Predictions of a model fitted to DFT for materials that may not exist:

[ML-r2SCAN+rVV10] ScGeIF5 (space group Cm, monoclinic): Young's modulus of elasticity = 36.0 GPa